Rough figures, taken from calculations and perturbed at random

1. fcc Ag, V(Ag)-mediated Re(Ag) diffusion: approximate r2SCAN (remark: The lowest form has the vacancy as far from the guest as the definition allows, so they may repel, and be kept together only by the definition) migration barrier for 3D percolation 0.81 eV